Co$_3$Bi$_2$Sb$_3$S$_3$O$_8$F$_{20}$ in P2$_1$/c, No. 14 by ML-r2SCAN + SOC → conduction spin splitting coefficient α 0.0000 eV Å
CsPrO$_2$ in P6$_3$/mmc, No. 194 by ML-r2SCAN + SOC → conduction spin splitting coefficient α 0.0000 eV Å